Rough figures, taken from calculations and perturbed at random

HfZrO4 in Pc, C_O-Ga_Hf pair, an ordered alloy
functional: approximate HSE06
charge-neutral pair binding energy: 4.11 eV

germanium, complex of arsenic on the germanium site and nitrogen in place of one germanium atom
functional: approximate HSE06
binding energy in the neutral charge state: 1.88 eV